Machine-learning estimates, not calculations

formula & method & work of separation (WoS) [J/m2] \\
\hline
W5Si3 (100) [I4/mcm] covered by LuPd (100) [Pm-3m] & surrogate r2SCAN+rVV10 & 3.4 \\